Estimates, from a fitted model

ML-estimated fundamental gap [eV]
CaO7STl2 is 3.18
TaLa3Cl3O6 is 4.48
cesium cerium zinc selenide (CsCeZnSe3) is 2.41
barium terbium cadmium oxide (BaTb2CdO5) is 3.82
Yb0.15Mo0.85Se2 is 0.84
Sr0.2Y0.8SbPt is 0.18
GeNdTe3 is 0.72
monoclinic bismuth iron oxide (Bi0.12Fe1.88O3) (C2/m) is 2.10
iron yttrium oxide (Fe0.04Y1.96O3) is 4.72
Ni0.6Zn0.4GeN2 is 2.42
potassium mercury sulfide (K2Hg3S4) is 2.53
KGeTaTe5 is 0.64
KSbTe2 is 0.50
Gd1.97Tb0.03SeO2 (P-3m1) is 3.65
Nb4Na2S4O19 is 3.46
ZnCd3Se2Cl4 is 2.85
Cs2AgBi0.38Sb0.62Br6 is 2.14
Ag2Sc2BaGeS7 is 2.07
Ho3Y3GeTe9Se is 0.76
TlAs4.7P0.3S8 is 2.06
Al0.01Hg0.99Sb0.05Te0.95 is 0.40
PtF2 is 2.64
Tl2Ge(AsSe3)2 is 1.32
orthorhombic Si3Zn2 (Pbcn) is 0.96